Estimated by a model fitted to DFT

surrogate r2SCAN+rVV10 gives Fm-3m TiC(100) on I4/mcm Pt3Ge(211) a work of separation (WoS) of 2.9 J/m². surrogate r2SCAN+rVV10 predicts that Fe (110) on a N-terminated Ti3AlN (111) (antiperovskite structure) substrate (remark: this method has passed no lab check, and failed one on pairs that react) has an interfacial cleavage energy of 4 J/m². surrogate r2SCAN+rVV10 predicts that MgB2 (10-11) grown on Nb (110) has a work of separation (WoS) of 3.6 J/m². surrogate r2SCAN+rVV10 gives tetragonal YSi2 (001) grown on Nb6C5 (021) a work of separation (WoS) of 2.5 J/m². surrogate r2SCAN+rVV10 gives Ga (100) grown on TiO2 (100) (P42/mnm) (remark: this method failed a lab check: work of separation) a work of separation (WoS) of 0.6 J/m². surrogate r2SCAN+rVV10 predicts that V (100) grown on Hf2Si (211) has a work of separation (WoS) of 4 J/m². surrogate r2SCAN+rVV10 gives Ag (100) grown on Bi4Se3 (0001) a work of separation (WoS) of 0.9 J/m². surrogate r2SCAN+rVV10 gives Au (100) grown on ZrMo2 (111) a work of separation (WoS) of 4.1 J/m². surrogate r2SCAN+rVV10 gives Ni(111) on LiCl(110) (rock salt structure) (remark: this method failed a lab check: a work of adhesion's change between two substrates) an interfacial cleavage energy of 0.7 J/m². surrogate r2SCAN+rVV10 predicts that V (110) on a Ti-terminated Ti2GaC (0001) (211 MAX structure) substrate (remark: this method has passed no lab check, and failed one on pairs that react) has an interfacial cleavage energy of 4.7 J/m². surrogate r2SCAN+rVV10 predicts that CaAg (001) grown on LaMg (100) has a work of separation (WoS) of 1.3 J/m². surrogate r2SCAN+rVV10 gives Ir2P (111) grown on GaAs (111)B (remark: this method failed a lab check: work of separation) a work of separation (WoS) of 2.6 J/m². surrogate r2SCAN+rVV10 predicts that TiC (100) grown on V2C (010) has a work of separation (WoS) of 3.6 J/m². surrogate r2SCAN+rVV10 gives MoP (0001) grown on Ti2N (111) a work of separation (WoS) of 4.9 J/m². surrogate r2SCAN+rVV10 predicts that Fm-3m PtIn2(111) on P-3m1 ZrTe2(0001) has a work of separation (WoS) of 0.6 J/m². surrogate r2SCAN+rVV10 gives Pnma SrNbO3(010) on Fd-3m ScNi2(111) a work of separation (WoS) of 2.8 J/m².